Machine-learning estimates, not calculations

Hf0.5Zr0.5O2 in hafnia's polar orthorhombic form, with Hf and Zr in alternate (001) planes, Fe_int(+2) / surrogate r2SCAN / rate-limiting migration barrier 2.59 eV
SiC, vacancy-assisted Zr on C sites (with V_C) in charge state -1, 3C / surrogate r2SCAN / long-range migration barrier 5.31 eV
C (Fd-3m), Sc on interstitial sites carrying total charge +1, diamond-cubic / estimated r2SCAN / kinetic barrier to long-range diffusion 2.22 eV
ZrO2 (P42/nmc), C migration by the interstitial mechanism, tetragonal, charge +4 / estimated HSE06 / diffusion barrier 1.59 eV
AlN, interstitial Mn atom carrying total charge +3, wurtzite / ML-estimated r2SCAN / migration barrier 2.04 eV
Si3N4, mobile interstitial Ta with charge 0, β-phase / ML-estimated r2SCAN / diffusion barrier 1.04 eV
cuprite Cu2O, migration of the vanadium interstitial, q=+2 / ML-predicted DFT-r2SCAN / migration barrier 0.74 eV
bixbyite In2O3, vacancy-assisted Na on In sites (with V_In) [-5] / surrogate HSE06 / long-range migration barrier 1.91 eV
CaF2 (Fm-3m), interstitial Ga in the +1 charge state, fluorite-type / ML-estimated r2SCAN / diffusion barrier 1.11 eV
GaP (F-43m), platinum migration by the interstitial mechanism, zinc-blende, charge 0 / surrogate r2SCAN / migration barrier 0.66 eV
GeO2, +3 state of interstitial In, rutile / ML-predicted r2SCAN / migration barrier 0.59 eV
wurtzite ZnO, Ti interstitial with charge +4 / ML-r2SCAN / energy barrier for diffusion (excluding formation) 1.5 eV